## monoclinic Cu₂CdSiSe₃S (Cm, no. 8)
ML-r2SCAN results
widest gap in the phonon density of states: 116 cm⁻¹

## NaIn(TeO3)2 (Pnma)
ML-r2SCAN shifted to the HSE06 gap results
energy at which direct absorption first reaches 1 per micrometre: 4.4 eV

## orthorhombic Sr₂AlZnCo (Immm, no. 71)
ML-r2SCAN results
cohesion energy: 2.8 eV atom⁻¹

## trigonal Zr₁₆Ti₄As₁₇ (P3̄m1, no. 164)
ML-r2SCAN results
cohesion energy: 5.5 eV atom⁻¹